Properties predicted by machine learning for real and hypothetical materials (not calculations)

Within ML-r²SCAN+rVV10, the (101) surface of KZnSbTe3 (P1) is found to have an ionisation energy of 4.9 eV.
The (001) surface of AgFe(SO4)2 (C2/m) was studied in ML-r2SCAN, where its ionisation energy equals 5.8 eV.
The (001) surface of C2H6NI2 (P-1) was studied in ML-r²SCAN+rVV10, where its ionisation energy equals 5.5 eV.
AsO₆ScSr₂(110) surface (Fm3̄m, no. 225) was studied in ML-r²SCAN+rVV10, where its ionisation energy equals 6.3 eV.
Within ML-r2SCAN, BiInMg₂P₄(012) surface (Pmn2₁, no. 31) is found to have an ionisation energy of 5.2 eV.
Within ML-r2SCAN, the (100) surface of PbZrS3 (Pnma) is found to have an ionisation energy of 5.7 eV.
Al₄Se₄(100) surface (P2₁/c, no. 14) was studied in ML-r²SCAN+rVV10, where its ionisation energy equals 5.8 eV.
The (012) surface of ScRhO3 (Ibca) was studied in ML-r2SCAN, where its ionisation energy equals 4.6 eV.
Within ML-r2SCAN, Ge₂O₉RhSr₂Zr(100) surface (Pbcn, no. 60) is found to have an ionisation energy of 4.5 eV.
The (21-34) surface of YMg3As3 (R-3) was studied in ML-r2SCAN, where its ionisation energy equals 4.4 eV.
H₆IrLiMg(100) surface (P4/mbm, no. 127) was studied in ML-r²SCAN+rVV10, where its ionisation energy equals 6.3 eV.
The (110) surface of Cs7RbBi8Te16 (P1) was studied in ML-r²SCAN+rVV10, where its ionisation energy equals 4.2 eV.
The (11-20) surface of SbBSeS3 (R-3) was studied in ML-r²SCAN+rVV10, where its ionisation energy equals 5.8 eV.
CaGeS₂(201) surface (P2₁/m, no. 11) was studied in ML-r²SCAN+rVV10, where its ionisation energy equals 4.4 eV.
The (011) surface of C13H9N3O6S2 (P-1) was studied in ML-r²SCAN+rVV10, where its ionisation energy equals 6.1 eV.
Br₃H(001) surface (P2₁/c, no. 14) was studied in ML-r²SCAN+rVV10, where its ionisation energy equals 6.9 eV.
C₉H₁₆N₂O₃(101) surface (P1̄, no. 2) was studied in ML-r²SCAN+rVV10, where its ionisation energy equals 5.7 eV.
Within ML-r²SCAN+rVV10, the (011) surface of La2PdSiO6 (P212121) is found to have an ionisation energy of 4.8 eV.
Ca₂O₂₄Pu₂Rb₁₃Sb₃(001) surface (P1̄, no. 2) was studied in ML-r²SCAN+rVV10, where its ionisation energy equals 3.5 eV.
Within ML-r2SCAN, Gd₂O₃(001) surface (Pnma, no. 62) is found to have an ionisation energy of 5.8 eV.
Within ML-r²SCAN+rVV10, O₂Y(112̄0) surface (R3̄, no. 148) is found to have an ionisation energy of 4.5 eV.
Within ML-r2SCAN, AgAl₃As₂Te₂(001) surface (P4̄m2, no. 115) is found to have an ionisation energy of 4.8 eV.
CdDy₂S₄(100) surface (Fd3̄m, no. 227) was studied in ML-r2SCAN (remark: 4f levels left out), where its ionisation energy equals 5.9 eV.
Ca₈Ni₄O₁₅Zn₃(310) surface (I4/m, no. 87) was studied in ML-r2SCAN, where its ionisation energy equals 3.6 eV.
Mn₂O₄Po(001) surface (I4₁/a, no. 88) was studied in ML-r²SCAN+U+rVV10, where its ionisation energy equals 4.7 eV.
Within ML-r2SCAN, the (01-12) surface of K2LiAlH6 (R-3m) is found to have an ionisation energy of 3.5 eV.
Within ML-r2SCAN, the (001) surface of Li5PaO5 (P-42m) is found to have an ionisation energy of 4.5 eV.
Within ML-r2SCAN, MgNSSc(112̄0) surface (R3m, no. 160) is found to have an ionisation energy of 4.7 eV.
Within ML-r2SCAN, the (010) surface of Ca10N2S7 (C2/m) is found to have an ionisation energy of 3.6 eV.
Within ML-r2SCAN, the (0001) surface of Bi4MgTe7 (P-3m1) is found to have an ionisation energy of 5.5 eV.
Within ML-r²SCAN+rVV10, Ga₂Se₃(0001) surface (P31c, no. 159) is found to have an ionisation energy of 5.6 eV.
Within ML-r²SCAN+rVV10, As₂BaTe₄(010) surface (Fdd2, no. 43) is found to have an ionisation energy of 5.0 eV.